Estimates for ideal, clean interfaces

[ML-estimated r²SCAN+rVV10] TiRu (110) (Pm-3m)/PbF4 (001) (I4/mmm) (remark: this method failed a lab check: work of separation): work of separation = 6.71 J/m²
[ML-estimated r²SCAN+rVV10] Ti2C (110) (Fd-3m)/Mo3B2 (201) (P4/mbm): work of separation = 4.32 J/m²
[ML-estimated r²SCAN+rVV10] P63/mmc YSF(0001) on F-43m AlAs(111)A: work of separation = 1.21 J/m²
[ML-estimated r²SCAN+rVV10] ScS (100) (Fm-3m)/Pt6Si5 (001) (P2_1/m): work of separation = 2.04 J/m²
[ML-estimated r²SCAN+rVV10] Co (10-10) (P6_3/mmc)/Ge (100) (Fd-3m) (remark: this method failed a lab check: work of separation): work of separation = 3.07 J/m²
[ML-estimated r²SCAN+rVV10] CuAl2 (211) (I4/mcm)/KYS2 (10-14) (R-3m) (remark: this method failed a lab check: work of separation): work of separation = 0.87 J/m²
[ML-estimated r²SCAN+rVV10] Pt (110) (Fm-3m)/Ta3Al2C (110) (P4_132): work of separation = 6.36 J/m²
[ML-estimated r²SCAN+rVV10] Cu (001) on TiSi (110) (remark: this method has passed no lab check, and failed one on pairs that react): work of separation = 2.95 J/m²
[ML-estimated r²SCAN+rVV10] Ba2Nb5O9 (001) (P4/mmm)/RuAl (100) (Pm-3m): work of separation = 3.71 J/m²
[ML-estimated r²SCAN+rVV10] Cmcm ZrSi(010) on Pna21 BiInO3(110) (remark: this method failed a lab check: work of separation): work of separation = 1.16 J/m²
[ML-estimated r²SCAN+rVV10] K (110) on Mo-terminated Mo3Si (001) (remark: this method has passed no lab check, and failed one on pairs that react): work of separation = 1.02 J/m²
[ML-estimated r²SCAN+rVV10] Ta3Al2C (100) (P4_132)/RbCl (100) (Fm-3m) (remark: this method failed a lab check: work of separation): work of separation = 0.57 J/m²
[ML-estimated r²SCAN+rVV10] Cmcm DyCl3(001) on Pmn21 AgCu2PS4(010): work of separation = 0.24 J/m²
[ML-estimated r²SCAN+rVV10] RuO2 (100) (P4_2/mnm)/WSi2 (110) (I4/mmm): work of separation = 2.99 J/m²
[ML-estimated r²SCAN+rVV10] ZnSe2 (110) (Pa-3)/GeO2 (110) (P4_2/mnm): work of separation = 0.97 J/m²
[ML-estimated r²SCAN+rVV10] Pm-3m FeRh(110) on P63mc CdS(10-10) (remark: this method failed a lab check: work of separation): work of separation = 1.39 J/m²
[ML-estimated r²SCAN+rVV10] MnPd (110) (P4/mmm)/Cr3Si (110) (Pm-3n): work of separation = 4.2 J/m²
[ML-estimated r²SCAN+rVV10] Au (111) on AlF3 (10−10) (remark: this method failed a lab check: a work of adhesion's change between two substrates): work of separation = 0.22 J/m²
[ML-estimated r²SCAN+rVV10] Cu (110) (Fm-3m)/ZrW2 (100) (Fd-3m): work of separation = 4.2 J/m²
[ML-estimated r²SCAN+rVV10] V3S (101) (I-42m)/ZnPtF6 (01-12) (R-3) (remark: this method failed a lab check: work of separation): work of separation = 3.44 J/m²
[ML-estimated r²SCAN+rVV10] AgGaTe2 (110) (I-42d)/ScPdSb (110) (F-43m): work of separation = 1.63 J/m²
[ML-estimated r²SCAN+rVV10] YSi2 (11-20) (P6/mmm)/Ti2InN (0001) (P6_3/mmc): work of separation = 3.2 J/m²
[ML-estimated r²SCAN+rVV10] Al (110) (Fm-3m)/Pd (100) (Fm-3m): work of separation = 4.95 J/m²
[ML-estimated r²SCAN+rVV10] MnPt (101) (P4/mmm)/MoTe2 (0001) (P6_3/mmc) (remark: this method failed a lab check: work of separation): work of separation = 0.94 J/m²
[ML-estimated r²SCAN+rVV10] Li (110) on Mo-terminated MoB2 (0001) (remark: this method has passed no lab check, and failed one on pairs that react): work of separation = 2.08 J/m²
[ML-estimated r²SCAN+rVV10] HfW2 (110) (Fd-3m)/Pd4Se (100) (P-42_1c): work of separation = 5.13 J/m²
[ML-estimated r²SCAN+rVV10] Im-3m Mo(110) on Pm-3m Ni3Ge(111): work of separation = 4.85 J/m²
[ML-estimated r²SCAN+rVV10] TaB (010) (Cmcm)/Hf (10-11) (P6_3/mmc): work of separation = 5.15 J/m²
[ML-estimated r²SCAN+rVV10] Pm (0001) (P6_3/mmc)/Ti2AlC (0001) (P6_3/mmc): work of separation = 2.85 J/m²
[ML-estimated r²SCAN+rVV10] Zn (10-10) (P6_3/mmc)/NaYS2 (10-11) (R-3m) (remark: this method failed a lab check: work of separation): work of separation = 0.58 J/m²
[ML-estimated r²SCAN+rVV10] Na (110) (Im-3m)/YSi (010) (Cmcm): work of separation = 0.7 J/m²
[ML-estimated r²SCAN+rVV10] YH2 (111) (Fm-3m)/Y4C5 (010) (Pbam): work of separation = 2.52 J/m²